Machine-learning estimates for known or invented materials (not first-principles results).

| formula | theory | remark | W_sep (unrelaxed) [J/m²] |
|---|---|---|---|
| AgTc on amorphous HfO2 | ML-DFT (r2SCAN) | a learned potential made the glass | 0.64 |
| IrY/a-HfO2 gate stack | ML-DFT (r2SCAN) | a learned potential made the glass | 3.20 |
| largely disordered Mg/a-Al2O3 gate stack | ML-DFT (r2SCAN) | a learned potential made the glass | 1.93 |
| Sb3Ti/a-HfO2 gate stack, with 2 interfacial O atoms per nm² | ML-DFT (r2SCAN) | a learned potential made the glass | 1.84 |
| crystalline MoAlN2/a-Al2O3 gate stack, with 2 interfacial O atoms per nm² | ML-DFT (r2SCAN) | a learned potential made the glass | 3.25 |
| crystalline W3AlN4/a-HfSiO4 gate stack, with 7 interfacial O atoms per nm² | ML-DFT (r2SCAN) | a learned potential made the glass | 2.87 |
| Ca3Au on amorphous HfSiO4 with 2 O/nm² between them | ML-DFT (r2SCAN) | a learned potential made the glass | 2.42 |
| crystalline PdRe/a-HfO2 gate stack, with 2 interfacial O atoms per nm² | ML-DFT (r2SCAN) | a learned potential made the glass | 2.24 |
| largely disordered La/a-Al2O3 gate stack | ML-DFT (r2SCAN) | a learned potential made the glass | 3.67 |
| Hf3Sc/a-Al2O3 gate stack | ML-DFT (r2SCAN) | a learned potential made the glass | 4.06 |
| crystalline NiZrN2/a-HfO2 gate stack | ML-DFT (r2SCAN) | a learned potential made the glass | 2.18 |
| largely disordered Zn on amorphous HfSiO4 with 4.5 O/nm² between them | ML-DFT (r2SCAN) | a learned potential made the glass | 1.84 |